At the ML-r2SCAN with HSE06's shift level, a-TaBiGeLaOx (Ta:Bi:Ge:La = 54:18:18:10) (remark: a learned potential made the glass; this method failed a lab check) shows an estimated E_Tauc of 4.51 eV. At the ML-r2SCAN with hybrid band edges level, a-Ca0.7Ga0.3O0.99N0.11 in contact with GaAs (remark: a learned potential made the glass; this method failed a lab check) shows a conduction-edge offset (insulator relative to the semiconductor) of 1.06 eV. At the ML-HSE06+SOC level, the junction between InAsP (P fraction 0.0625) and In0.6875Ga0.3125As0.5P0.5, (001) orientation, at the in-plane lattice constant of InP (remark: this method failed a lab check) shows a barrier height for holes going from the first layer to the second layer of 0.29 eV. According to ML-HSE06+SOC, the junction between AlGaAs (Al fraction 0.125) and Al0.9375Ga0.0625As0.8125P0.1875, (110) orientation, at the in-plane lattice constant of Ge (remark: this method failed a lab check) has a barrier height for electrons going from the first layer to the second layer of -0.02 eV. According to ML-r²SCAN, a neutral V_{Ag} center in Ag5Bi (space group Cmmm, #65) (Ag-rich chemical potentials) has a ΔEf of 0.26 eV. According to ML-r²SCAN, Sr2SbF (space group Pmmn, #59) has an electron band mass of 0.43 m0. At the ML-r²SCAN level, Ca2MgMn2Nb4 (space group Imma, #74) shows a bare plasma frequency ωpl of 2.59 eV. According to ML-r²SCAN, (PH4)2NaInF6 (space group P-1, #2) has a high-frequency dielectric constant ε∞ (r2SCAN) of 2.21. According to ML-r2SCAN+rVV10, Fddd RuGa2(001) on Fm-3m MgS(100), fit 2 (remark: this method failed a lab check) has an ideal work of separation of 0.84 J/m². According to ML-r2SCAN+U, Ca2NiO4 (space group Imma, #74) (evaluated at temperature T = 300 K) has an isotopically pure lattice thermal conductivity of 9.7 W m-1 K-1. At the ML-r²SCAN level, La3AlPo6 (space group Cmc2_1, #36) shows a compression modulus of 34.3 GPa. At the ML-r²SCAN level, Tl2CdGeTe4 (space group I-42m, #121) shows a direction-averaged coefficient of linear thermal expansion (CLTE) at 300 K of 21.0 ppm/K. According to ML-r2SCAN+rVV10, NaCl-type thulium monosulfide has an enthalpy of formation of -2.28 eV atom⁻¹. According to ML-r²SCAN, Ba2Pt3RhGa4 (space group P3, #143) has an enthalpy of formation of -0.83 eV atom⁻¹. At the ML-r²SCAN level, AlGaSb2(110) contacted by TiCr2 shows an interface energy of 0.59 J/m². At the ML-r²SCAN level, Ru4RhPt (space group C2/m, #12) shows a bare plasma frequency ωpl of 6.90 eV.